Estimates for ideal, clean interfaces

BaS3(100) covered by Pr2O2Te(101); ML-predicted r2SCAN+rVV10; work of separation: 0.88 J/m²
Ge(110) covered by ScGe(010); ML-predicted r2SCAN+rVV10 (remark: this method failed a lab check: work of separation); work of separation: 1.86 J/m²
MgBr2(0001) covered by Rh(110); ML-predicted r2SCAN+rVV10 (remark: this method failed a lab check: work of separation); work of separation: 0.48 J/m²
P4/nmm HfSiS(001) on Fdd2 Y3Ge5(011); ML-predicted r2SCAN+rVV10; work of separation: 0.8 J/m²
InS(010) covered by TbHg(111); ML-predicted r2SCAN+rVV10 (remark: this method failed a lab check: work of separation); work of separation: 2.99 J/m²
Im-3m Ta(100) on C2/c Ta2O5(110); ML-predicted r2SCAN+rVV10 (remark: this method failed a lab check: work of separation); work of separation: 2.47 J/m²
In(110) covered by NbRh3(100); ML-predicted r2SCAN+rVV10; work of separation: 3.23 J/m²
HfGeO4(001) covered by PtS(101); ML-predicted r2SCAN+rVV10; work of separation: 0.5 J/m²
trigonal SiO2(01-11) covered by HgPo(110); ML-predicted r2SCAN+rVV10 (remark: this method failed a lab check: work of separation); work of separation: 0.63 J/m²
MoP(10-10) covered by LaRh(010); ML-predicted r2SCAN+rVV10; work of separation: 2.51 J/m²
Al(111) covered by Mo5Si3(110); ML-predicted r2SCAN+rVV10; work of separation: 3.48 J/m²
I-42m V3S(110) on P4/mcc NbTe4(110); ML-predicted r2SCAN+rVV10; work of separation: 1.22 J/m²
TaRu(101) covered by Rh(110); ML-predicted r2SCAN+rVV10; work of separation: 5.39 J/m²
PdCu3(100) covered by TaRu(101); ML-predicted r2SCAN+rVV10; work of separation: 4.05 J/m²
Fm-3m LaH2(111) on Fm-3m HfO2(111); ML-predicted r2SCAN+rVV10 (remark: this method failed a lab check: work of separation); work of separation: 1.05 J/m²
Ca(110) covered by ScGe2(001); ML-predicted r2SCAN+rVV10; work of separation: 1.97 J/m²
P63/mmc Ru(0001) on P-3m1 BaMg2Bi2(0001); ML-predicted r2SCAN+rVV10 (remark: this method failed a lab check: work of separation); work of separation: 2.05 J/m²
interface between Al3Sc(111) and Ta3N5(110); ML-predicted r2SCAN+rVV10 (remark: this method failed its lab check); work of separation: 1.74 J/m²
SnTe(110) covered by PdS(101); ML-predicted r2SCAN+rVV10; work of separation: 1.06 J/m²
Fm-3m LaMg3(110) on Fm-3m CsH(110); ML-predicted r2SCAN+rVV10 (remark: this method failed a lab check: work of separation); work of separation: 0.62 J/m²
interface between Nb(110) and BaO(110); ML-predicted r2SCAN+rVV10 (remark: this method failed a lab check: a work of adhesion's change between two substrates); work of separation: 1.71 J/m²
Ta3B2(100) covered by HfIr3(110); ML-predicted r2SCAN+rVV10; work of separation: 6.51 J/m²
ZrPtGe(001) covered by Ni3P(110); ML-predicted r2SCAN+rVV10; work of separation: 2.9 J/m²
TlBr(110) covered by BeTe(110); ML-predicted r2SCAN+rVV10; work of separation: 0.51 J/m²